ML-r2SCAN predicts that the VNi₂/SiGe(100) metal-semiconductor junction has an interface energy of 0.21 J/m². ML-r2SCAN predicts that the TiRh₃/ZnSe(001) metal-semiconductor junction has an interface energy of 0.62 J/m².